The numbers that follow are not calculations or measurements: all are machine-learned estimates of what the specified method would give. Some random noise has been added.

Using surrogate HSE06, we find that the interstitial detachment energy (cost of moving the added interstitial far from the cluster, all species neutral) for the Pt interstitial bound to a single Se3V defect in diamond-cubic Ge (Fd-3m) is 1.6 eV.
This section concerns Se substituting for Si in the interfacial region of Zr5Ge3/Si(100) (remark: an idealized interface), whose segregation energy (best interface site versus semiconductor bulk, negative values favour pile-up) in surrogate r2SCAN is -3.2 eV.
Estimated pairing energy (energy cost of separating the pair) for neutral defects for the Nb interstitial complexed with substitutional B in germanium (surrogate HSE06): 1.7 eV.
We consider Mn on Hf's site next to Zn on Hf's site in HfZrO4 (Pc, an ordered alloy), for which the surrogate HSE06 binding energy (positive if they attract) (between neutral defects) is about 1.37 eV.
Surrogate HSE06 binding energy (positive if they attract) (between neutral defects) for Pd on Si's site next to Zr on Si's site in diamond cubic Si (Fd-3m): about 1.7 eV.
Applied to the dopant-decorated vacancy As2Se2V in diamond-cubic germanium, surrogate HSE06 gives the total association energy (energy released when the vacancy and all dopants come together, all species neutral) as 7.7 eV.
The predicted relaxed interfacial work of separation for Nb(110) in contact with Ta-terminated TaN(0001) (tungsten carbide structure) across an interface containing H impurities at 5.2e14 cm⁻² (remark: this method has passed no lab check, and failed one on pairs that react), using surrogate r2SCAN+rVV10, is about 4.3 J/m2.
The value we adopt for the surrogate r2SCAN+rVV10 work of separation of the Mo(110)-on-NbB(010) (CrB structure) interface carrying 0.67 ML of C (remark: this method has passed no lab check, and failed one on pairs that react) is 5.5 J/m2.
Here the minimum segregation energy (interface minus semiconductor interior, at the most favourable site) for substitutional Se on the Si site at the CaGe2/Si(111) interface (remark: an idealized interface) is given by surrogate r2SCAN as -1.8 eV.
At the surrogate r2SCAN level, the minimum segregation energy (interface minus semiconductor interior, at the most favourable site) for Zr at an interstitial site at the interface between BaGe (relaxed from COD 2311050) and Si(111) (remark: an idealized interface) is -0.5 eV.
